Properties predicted by machine learning for possibly hypothetical materials (not first-principles results):

[ML-r²SCAN+rVV10] Si0.54Ba0.46Ox glass (remark: a learned potential made the glass): formation energy relative to the pure elements = -3.18 eV/atom
[ML-r²SCAN+rVV10] KNaAgPS4 (space group No. 82): effective mass of a hole (m*h) = 1.15 mₑ
[ML-r²SCAN+rVV10] C23H40N2O5 (space group No. 1): effective mass of a hole (m*h) = 17.1 mₑ
[ML-r²SCAN+U] BaFe2Ta4O14 (space group P-1): effective mass of a hole (m*h) = 8.6 mₑ
[ML-r²SCAN+rVV10] Ga (010) in contact with Ti-terminated Ti2SnC (0001) (remark: this method failed a lab check): ideal work of separation = 3.69 J m⁻²
[ML-r²SCAN with HSE06's shift] Si-B-Hf-Al-O-N glass (cation ratio Si:B:Hf:Al = 49:29:14:8, N/(N+O) = 0.2) (remark: a learned potential made the glass; this method failed a lab check): predicted Tauc optical gap = 5.09 eV
[ML-DFT (r2SCAN)] 6H-SiC (0001) covered by CuSe2: interfacial energy = 1.19 J m⁻²
[ML-r²SCAN+rVV10 with HSE06 band edges] hexagonal Ti3AlC2 (0001)/cubic Na2S (111) Schottky contact (remark: this method failed a lab check): Schottky barrier to the conduction band = -0.02 eV
[ML-DFT (r2SCAN)] FeIr on an a-Al2O3 substrate (remark: a learned potential made the glass; this method failed a lab check): Φm,eff = 4.78 eV
[ML-DFT-PBEsol] (11-20)-oriented Sc2V5 surface (space group No. 166): surface energy γ = 1.90 J m⁻²
[ML-HSEsol] Ag16In15SbTe16S16 (space group No. 5): formation energy per atom = -0.41 eV/atom
[ML-r²SCAN+rVV10] film of cubic Cr (111) on orthorhombic CoB (210) (remark: this method failed a lab check): ideal work of separation = 4.37 J m⁻²